Machine-learning estimates, not calculations

rhombohedral Y2C (0001) grown on tetragonal IrO2 (100); estimated r²SCAN+rVV10; work of separation 4.74 J m-2
tetragonal CaWO4 (112) grown on monoclinic NdCuS2 (001); estimated r²SCAN+rVV10; work of separation 1.12 J m-2
cubic V (100) grown on orthorhombic Ba3GeO (010); estimated r²SCAN+rVV10 (remark: this method failed a lab check: work of separation); work of separation 1.17 J m-2
cubic TmTl (111) grown on cubic Au (111); estimated r²SCAN+rVV10; work of separation 2.65 J m-2
cubic Pd3Sn (100) grown on cubic YAg (110); estimated r²SCAN+rVV10; work of separation 3.7 J m-2
P63/mmc Cr2AlC(0001) on R-3m NaInSe2(10-11); estimated r²SCAN+rVV10 (remark: this method failed a lab check: work of separation); work of separation 2.28 J m-2
hexagonal NbAu2 (11-20) grown on cubic YH2 (111); estimated r²SCAN+rVV10; work of separation 2.49 J m-2
tetragonal SnO (001) grown on tetragonal Sr2TiO4 (001); estimated r²SCAN+rVV10; work of separation 0.37 J m-2
cubic SrSe (100) grown on cubic CdSe (100); estimated r²SCAN+rVV10; work of separation 0.69 J m-2
hexagonal Sr (0001) grown on cubic YNi2 (111); estimated r²SCAN+rVV10; work of separation 1.61 J m-2
orthorhombic Cr3C2 (001) grown on orthorhombic Ag2O3 (110); estimated r²SCAN+rVV10 (remark: this method failed a lab check: work of separation); work of separation 6.33 J m-2
hexagonal VB2 (10-12) grown on cubic Mg3NF3 (100); estimated r²SCAN+rVV10 (remark: this method failed a lab check: work of separation); work of separation 2.27 J m-2
cubic LaPb3 (110) grown on hexagonal TaS2 (0001); estimated r²SCAN+rVV10; work of separation 1.43 J m-2
rhombohedral BaNiF6 (10-10) grown on orthorhombic Ba2ZnBi2 (010); estimated r²SCAN+rVV10; work of separation 2.29 J m-2
hexagonal Dy (10-10) grown on cubic Al (110); estimated r²SCAN+rVV10; work of separation 2.48 J m-2
rhombohedral PtCoO2 (01-12) grown on orthorhombic NiB (010); estimated r²SCAN+rVV10; work of separation 2.04 J m-2